A fitted model's guesses for materials that may not exist (not calculations)

Task: estimate the ML model of a learned potential result for a-Mg-Si-O (cation ratio Mg:Si = 84:16).
Answer: mass density 2.88 g/cm3

Q: What does an ML model of a learned potential give for a-Se-Te-As-Si-Ge (25 at.% Te, 21 at.% As, 9 at.% Si and 8 at.% Ge, balance Se)?
A: The mass density is 4.33 g/cm3.

Task: estimate the ML model of a learned potential result for a-S-Ge-Te (38 at.% Ge and 16 at.% Te, balance S).
Answer: mass density 3.62 g/cm3

Q: What does an ML model of a learned potential give for amorphous silicon aluminum scandium oxide (Si₀.₄₃Al₀.₄₁Sc₀.₁₆O₁.₇₁₅)?
A: The mass density is 2.67 g/cm3.

Task: estimate the ML model of a learned potential result for a-Se-Si-Sb-Te (22 at.% Si, 21 at.% Sb and 19 at.% Te, balance Se).
Answer: mass density 4.22 g/cm3

Q: What does an ML model of a learned potential give for amorphous aluminum tantalum silicon oxide (Al₀.₆₉Ta₀.₁₉Si₀.₁₂O₁.₇₅)?
A: The mass density is 4.03 g/cm3.

Q: What does an ML model of a learned potential give for amorphous aluminum silicon magnesium scandium oxide (Al₀.₄₆Si₀.₃₁Mg₀.₁₆Sc₀.₀₇O₁.₅₇₅)?
A: The mass density is 2.72 g/cm3.

Q: What does an ML model of a learned potential give for amorphous Nb49Si30La21 oxynitride with 40% N?
A: The mass density is 5.06 g/cm3.